These calculated values have been blurred a little, so none is exact

## rutile SnO2, C replacing an O atom
approximate HSE06 results
remark: C_O(+6) may not be converged; C_O(+4) may not be converged; the host may rearrange around C_O(+4); the host may rearrange around C_O(+6)
transition level above valence band (+6/+4): 0.77 eV

## monoclinic ZrO2 (P21/c), substitutional Nb on the Zr site and the Ca_Zr substitutional defect on neighbouring sites
approximate HSE06 results
remark: the host may rearrange around Ca_Zr(0)
binding energy (positive if they attract) (between neutral defects): 2.37 eV

## silicon, Pt_Si-Sb_Si complex
approximate HSE06 results
charge transition level (0/-1) below the conduction band minimum: 0.6 eV

## ZB GaAs, As_Ga-H_i pair
approximate HSE06 results
defect-pair binding energy for As_Ga(0) + H_i(+1) → As_Ga–H_i(+1): 1.5 eV